Values estimated by a neural network for materials that may not exist (not first-principles results).

compound; symmetry; theory; remark; result
AgHfCaSr2F11; Imm2, no. 44; ML-r2SCAN; -; conduction-band density-of-states effective mass 0.7 m₀
IrRbH2I8; P6_3/m, no. 176; ML-r2SCAN+rVV10; -; density 5.0 g/cc
La2Rh5Ge2Bi; P4/mbm, no. 127; ML-r2SCAN; -; average interband contribution to Im(ε) in the 800–2500 nm range 30
Sc7Cu3O19; Pm, no. 6; ML-r2SCAN; -; IR intensity summed over all modes 22287 km/mol
Sn2Sr5As6; Pbam, no. 55; ML-r2SCAN+rVV10; -; m*_DOS,h 0.9 m₀
Zr2N2Po; P-3m1, no. 164; ML-r2SCAN; -; density of electronic states at εF 0.21 per eV per atom
Sr2HgO2I2; C2/m; ML-r2SCAN+rVV10; -; splitting of the top two valence bands 0.05 eV
TiAl(101) on Li2CO3(001); -; ML-r2SCAN+rVV10; this method failed a lab check; metal–substrate work of adhesion Wa (not exceeding 2σ_metal) 0.5 J m-2